# ML estimates

We ran ML-DFT-r2SCAN on the interchange of one Al atom and one Si atom in Sr3Al3SbSi2O14 (P321, no. 150) (charge: 0) and found that its ΔE for site exchange of a nearby atom pair is 1.12 eV. When the interchange of one Rh atom and one Si atom in RhIr3Si2 (P21/m, no. 11) (charge: 0) is calculated with ML-DFT-r2SCAN, the ΔE for site exchange of a nearby atom pair is 1.90 eV.